| Formula | Symmetry | Functional | Remark | Estimated Eg [eV] |
|---|---|---|---|---|
| rhombohedral NaKSb2O6 | No. 148 | ML-DFT (r2SCAN) | - | 3.6 |
| rhombohedral Hg2AgI | No. 160 | ML-r2SCAN+rVV10 | - | 0.1 |
| monoclinic ZnGeAsP | No. 9 | ML-DFT (r2SCAN) | - | 1.2 |
| tetragonal Cu5Y4Pr | No. 123 | ML-DFT (r2SCAN) | 4f levels left out | 0.0 |
| trigonal Be3TeSe2 | No. 144 | ML-r2SCAN+rVV10 | - | 2.9 |
| tetragonal Ga2S3 | No. 85 | ML-r2SCAN+D4 | - | 2.4 |
| monoclinic Mn2MgO5 | No. 4 | ML-r2SCAN+U | - | 1.8 |
| monoclinic RhPt3Pd2Zr3 | No. 15 | ML-DFT (r2SCAN) | - | 0.0 |
| RbSr(NO2)3 | R3 | ML-r2SCAN+rVV10 | - | 3.0 |
| tetragonal KAs4F13 | No. 82 | ML-DFT (r2SCAN) | - | 5.9 |
| hexagonal Ga3AgCa3Si2 | No. 189 | ML-DFT (r2SCAN) | - | 0.0 |
| BaCaY7In6Ag | P4/mmm | ML-DFT (r2SCAN) | - | 0.0 |